Estimated by a model fitted to DFT

Compound, Functional, Remark, Separation work [J m⁻²]
Fm-3m Ag (110) grown on Pnma Rb2ZnCl4 (001), surrogate r2SCAN+rVV10, this method failed a lab check: work of separation, 0.36
Pm-3m SrHg(100) on P4/nmm LaOF(001), surrogate r2SCAN+rVV10, this method failed a lab check: work of separation, 1.06